- W(110) on a SnO(001) substrate: ML-r2SCAN+rVV10 interfacial distance 2.38 Å
- Ti(0001) on ZrO2(001) (baddeleyite structure): ML-r2SCAN+rVV10 interfacial distance 1.16 Å
- Pd(111) on a tungsten carbide-structured TaN(10−10) substrate: ML-r2SCAN+rVV10 interfacial distance 2.01 Å
- Na(110) on a MgF2(110) substrate: ML-r2SCAN+rVV10 interfacial distance 1.86 Å
- Cu(111) on Ti-ended Ti2AlC(0001) (211 MAX structure): ML-r2SCAN+rVV10 interfacial distance 2.26 Å
- Sb(0001) on a Mo2C(101) substrate: ML-r2SCAN+rVV10 interfacial distance 1.85 Å
- Au(001) on a MoN(0001) substrate: ML-r2SCAN+rVV10 interfacial distance 1.57 Å
- Ir(001) on a MgF2(110) substrate: ML-r2SCAN+rVV10 interfacial distance 2.15 Å
- Fe(110) on B2O3(01−11) (trigonal boria structure): ML-r2SCAN+rVV10 interfacial distance 1.91 Å
- Mg(0001) on a HfGeO4(112) substrate: ML-r2SCAN+rVV10 interfacial distance 1.09 Å
- Nb(110) on La2SiO5(100) (X1 oxyorthosilicate structure): ML-r2SCAN+rVV10 interfacial distance 2.04 Å
- Ag(111) on a Sr-terminated SrSnO3(010) substrate: ML-r2SCAN+rVV10 interfacial distance 2.73 Å
- TiN(001) on a LaOCl(001) substrate: ML-r2SCAN+rVV10 interfacial distance 2.85 Å
- Mo(110) on a Li2CO3(001) substrate: ML-r2SCAN+rVV10 interfacial distance 2.44 Å
- Cu3Au(111) on Sb2O3(100) (valentinite structure): ML-r2SCAN+rVV10 interfacial distance 2.36 Å
- Co(0001) on ZnF2(110) (rutile structure): ML-r2SCAN+rVV10 interfacial distance 1.92 Å
- Al(001) on a Sc-terminated ScB2(0001) substrate: ML-r2SCAN+rVV10 interfacial distance 2.40 Å
- Cu(001) on an Y2Si2O7(111) substrate: ML-r2SCAN+rVV10 interfacial distance 1.79 Å
- Pd(111) on a Ta2C(0001) substrate: ML-r2SCAN+rVV10 interfacial distance 2.19 Å
- Au(001) on a Ca-terminated CaTiO3(010) substrate: ML-r2SCAN+rVV10 interfacial distance 2.51 Å
- Sb(0001) on Sc2Si2O7(110) (thortveitite structure): ML-r2SCAN+rVV10 interfacial distance 2.79 Å
- Mg(0001) on Mo2C(111) (ζ-Fe2N structure): ML-r2SCAN+rVV10 interfacial distance 1.44 Å
- Re(0001) on a ZrSi(111) substrate: ML-r2SCAN+rVV10 interfacial distance 1.56 Å
- Mo(110) on YOF(0001) (rhombohedral oxyfluoride structure): ML-r2SCAN+rVV10 interfacial distance 2.26 Å
- Ca(111) on a ZnGa2O4(001) substrate: ML-r2SCAN+rVV10 interfacial distance 1.17 Å
- Be(0001) on a SrO(110) substrate: ML-r2SCAN+rVV10 interfacial distance 2.36 Å
- Mo(110) on a BeO(10−10) substrate: ML-r2SCAN+rVV10 interfacial distance 2.27 Å
- Na(110) on a Ni2Si(101) substrate: ML-r2SCAN+rVV10 interfacial distance 2.05 Å
- CuZn(110) on WSi2(001) (molybdenum disilicide structure): ML-r2SCAN+rVV10 interfacial distance 1.90 Å
- CoAl(110) on an Y2SiO5(001) substrate: ML-r2SCAN+rVV10 interfacial distance 1.96 Å
- Ir(111) on a ReB2(11−20) substrate: ML-r2SCAN+rVV10 interfacial distance 1.93 Å
- CuPd(110) on an OsB2(210) substrate: ML-r2SCAN+rVV10 interfacial distance 1.26 Å